Formula  Symmetry  Theory  Magnetization M [μB/atom]
Pt15ClSe16  Fmm2  ML-DFT-r2SCAN  0.000